Machine-learning estimates, not calculations

Formula & Functional & Remark & Work of separation [J/m²] \\
\hline
palmierite-type Sr$_{3}$V$_{2}$O$_{8}$(01$\bar{1}$2)/cubic ZnS(110) junction & ML-r2SCAN+rVV10 & - & 1.02 \\
orthorhombic PbCl$_{2}$(001)/trigonal CaMg$_{2}$As$_{2}$(0001) junction & ML-r2SCAN+rVV10 & - & 0.78 \\
Ba(110)/Sr-terminated orthorhombic perovskite-structured SrHfO$_{3}$(010) interface & ML-r2SCAN+rVV10 & this method failed a lab check: a work of adhesion's change between two substrates & 0.81 \\
fcc Au(111)/Td-TaIrTe$_{4}$(001) junction & ML-r2SCAN+rVV10 & - & 0.76 \\
Pm-3m CuAu3(110) on R-3m CuAlO2(01-12) & ML-r2SCAN+rVV10 & this method failed a lab check: work of separation & 1.08 \\
orthorhombic Cr$_{3}$C$_{2}$(101)/tetragonal AlGaAs$_{2}$(100) [zincblende (110)] junction & ML-r2SCAN+rVV10 & this method failed a lab check: work of separation & 2.5 \\
tetragonal Zr$_{3}$Te(110)/rock-salt KF(100) junction & ML-r2SCAN+rVV10 & this method failed a lab check: work of separation & 0.61 \\
orthorhombic Ag$_{3}$Sn(001)/orthorhombic CaTi$_{2}$O$_{4}$(001) junction & ML-r2SCAN+rVV10 & - & 1.53 \\